Estimated by a model fitted to DFT

crystal; method; remark; work of separation [J/m²]
interface between CoAl(110) and Ni2B(112) (CuAl2 structure); ML-r2SCAN+rVV10; this method has passed no lab check, and failed one on pairs that react; 3.97
Pm-3m TiTc(111) on Pm-3m MgPd(110); ML-r2SCAN+rVV10; -; 2.83
CuZn(110) on KBr(001) (rock salt structure); ML-r2SCAN+rVV10; this method failed a lab check: a work of adhesion's change between two substrates; 0.36
La2BiO2(101) [I4/mmm]/RbYS2(10-11) [R-3m]; ML-r2SCAN+rVV10; this method failed a lab check: work of separation; 0.85
ScAuSn(100) [F-43m]/AgLaOS(001) [P4/nmm]; ML-r2SCAN+rVV10; -; 1.73
interface between Pd(001) and C-terminated Ti3AlC(001) (antiperovskite structure); ML-r2SCAN+rVV10; this method has passed no lab check, and failed one on pairs that react; 4.08
interface between Pb(001) and HfO2(110) (polar orthorhombic hafnia structure); ML-r2SCAN+rVV10; this method failed a lab check: a work of adhesion's change between two substrates; 0.68
Fm-3m Co(111) on R-3m RbTmS2(10-11); ML-r2SCAN+rVV10; this method failed a lab check: work of separation; 1.12